# Values estimated by a neural network for real and hypothetical materials (not calculations)

With ML-r²SCAN, we obtain for Sc₂TiO₅ [Pmmn, orthorhombic] (at 300 K) a lattice thermal conductivity along the c axis of 7.3 W/m-K. With ML-r²SCAN, we obtain for NdMgSbO [P4/nmm, tetragonal] (at 300 K) a lattice thermal conductivity along the c axis of 2.83 W/m-K. Calculations on FeWO₃ [P2₁/c, monoclinic] (at 300 K) with ML-r2SCAN+U yield a lattice thermal conductivity along the c axis of 5.7 W/m-K. Calculations on Mg4ZnCd3Te8 [P212121] (at 300 K) with ML-r2SCAN+rVV10 yield a lattice thermal conductivity along the c axis of 3.7 W/m-K. Calculations on MgNi₂O₃ [Cc, monoclinic] (at 300 K) with ML-r²SCAN yield a lattice thermal conductivity along the c axis of 31.8 W/m-K. Calculations on CuGeO3 [C2/c] (at 300 K) with ML-r2SCAN+U yield a lattice thermal conductivity along the c axis of 8.4 W/m-K. With ML-r2SCAN+rVV10, we obtain for GeTe₂ [P2₁/c, monoclinic] (at 300 K) a lattice thermal conductivity along the c axis of 0.54 W/m-K. Calculations on Zn₂CaO₄ [C2/m, monoclinic] (at 300 K) with ML-r2SCAN+U yield a lattice thermal conductivity along the c axis of 6.4 W/m-K.